Neural-network predictions for materials that may not exist (not simulated directly)

TiGeO4 in Cmmm, #65, Pd substituting for Ti (Pd_Ti) by an ML model of the study of a defect (r²SCAN, against HSE06's band edges) (remark: further charges may be stable) -> defect formation enthalpy at mid-gap EF under the growth conditions most favourable to the defect 0.93 eV
CoZn24V15O64 in Cm, #8 by ML-r2SCAN -> formation enthalpy -2.08 eV/atom
Nb3Au(100)/ScAl3(100) junction, coincidence cell 4 by ML-r²SCAN+rVV10 (remark: this method failed a lab check) -> interface separation energy 3.57 J/m^2
YbGa8As4N3O27 in P21/c by ML-r²SCAN+rVV10 -> mh 15.6 mₑ
GaSe monolayer contacted by Fe(110) by ML-r²SCAN+rVV10 with HSE06 band edges (remark: this method failed a lab check) -> φBn 0.85 eV
L12 AlCo3, neutral Co vacancy (V_Co), Co-rich limit by ML-r2SCAN -> E_f 1.19 eV
Sc4CLa3(103) slab in I-4, #82 by ML-r²SCAN+rVV10 -> E_vac − EF 2.97 eV
HfS2 monolayer contacted by Cu3Au(111) by ML-r²SCAN+rVV10 -> unrelaxed work of adhesion 0.80 J/m^2
ZnTiO3(0001)/SrAgP(10-12) heterointerface by ML-r²SCAN+rVV10 with HSE06 band edges -> valence band offset ΔEv (positive if lower in the substrate) -4.04 eV
LMP in Imma, #74 by ML-r²SCAN+U -> bulk elastic modulus 113 GPa
Al2O3–SiO2–Y2O3 glass (35.3 mol% Al2O3, 49.6 mol% SiO2, 15 mol% Y2O3) by ML-r²SCAN+rVV10 (remark: a learned potential made the glass) -> Young's modulus (Y) 105 GPa
KNdTe2 in R-3m, #166 by ML-r²SCAN+rVV10 -> formation enthalpy -1.67 eV/atom
I4/mcm CoSn2(101) on P21/c SrO2H2(001) by ML-r²SCAN+rVV10 (remark: this method failed a lab check) -> interface separation energy 0.58 J/m^2
Rb2Zr(ClO3)6 in R-3, #148 by ML-r2SCAN -> high-frequency dielectric constant ε∞ 2.64
Ca2HfO4 in Pbam, #55, vanadium substituting for Hf by ML-HSE06 (remark: further charges may be stable) -> (0/-1) level relative to the valence band maximum 3.08 eV
largely disordered Ti3Cu gate electrode on a-ZrO2 by ML-r2SCAN (remark: a learned potential made the glass; this method failed a lab check) -> EWF 3.66 eV
SiO2–Ta2O5–Sc2O3 glass (84.4 mol% SiO2, 13.9 mol% Ta2O5, 1.7 mol% Sc2O3) by ML-r2SCAN (remark: a learned potential made the glass) -> energy of formation per atom -2.95 eV/atom
NbSb3O9 in P1, #1, Pb substituting for Nb (Pb_Nb) by ML-r²SCAN with HSE06 band edges (remark: further charges may be stable) -> (0/-1) level relative to the valence band maximum 0.98 eV
tungsten in Pm-3n, #223, dilute solid solution of yttrium by ML-r2SCAN -> enthalpy of dissolution of the solute from its elemental form 2.91 eV
Na2MgO2 in Ibam, #72 by ML-HSE06 -> high-frequency dielectric constant ε∞ 2.59
FeNi3(111) on top of BeSiN2(010) by ML-r²SCAN+rVV10 with HSE06 band edges (remark: this method failed a lab check) -> φBn 3.57 eV
Ta16Ge15 in P2/m, #10 by ML-r2SCAN -> formation enthalpy -0.27 eV/atom
Rh(001)/RhSi(001) by ML-r²SCAN+rVV10 (remark: this method failed a lab check) -> work of interfacial separation per unit area 4.59 J/m^2
PtS2 monolayer contacted by Ti3C2Cl2 by ML-r²SCAN+rVV10 -> unrelaxed work of adhesion 0.23 J/m^2